Machine-learning estimates, not calculations

Within ML-estimated HSE06, As on O's site next to N on O's site in monoclinic HfO2 is found to have a reaction energy gain for As_O(+5) + N_O(+3) → As_O–N_O(+8) of 0.05 eV.